Predictions of a model fitted to DFT for real and hypothetical materials (not simulated directly):

With ML-r2SCAN+rVV10, we obtain for Zr2Sc2Sb2P in I4/mmm an imaginary part of the dielectric constant at a wavelength of 633 nm of 13.
With ML-DFT-r2SCAN, we obtain for Ti2IrBe in Fm-3m an imaginary part of the dielectric constant at a wavelength of 633 nm of 21.
Calculations on Sr2Zn3HfGa4 in P-4m2 with ML-DFT-r2SCAN yield an imaginary part of the dielectric constant at a wavelength of 633 nm of 21.
Calculations on Ca3InO in P63/mmc with ML-DFT-r2SCAN yield an imaginary part of the dielectric constant at a wavelength of 633 nm of 12.
With ML-DFT-r2SCAN, we obtain for Ca4MnN in C2/c an imaginary part of the dielectric constant at a wavelength of 633 nm of 7.
With ML-DFT-r2SCAN, we obtain for Ca4Y2Al3Cu3 in P42/mmc an imaginary part of the dielectric constant at a wavelength of 633 nm of 15.
With ML-DFT-r2SCAN, we obtain for La9Mg3Ag5Sn2 in R-3m an imaginary part of the dielectric constant at a wavelength of 633 nm of 18.
Calculations on Rh5GeAl4 in P4/mmm with ML-DFT-r2SCAN yield an imaginary part of the dielectric constant at a wavelength of 633 nm of 14.